Crystal	Space group	Theory	Transverse sound velocity [km/s]
AlIr2Co2Mn2Si	P4/nmm	ML-DFT-r2SCAN	3.19